Calculated results with some random noise added

We ran approximate HSE06 on substitutional Be on the C site and Al occupying one C site side by side in diamond and found that its energy of the 0/-1 transition below the conduction band bottom is 3.89 eV.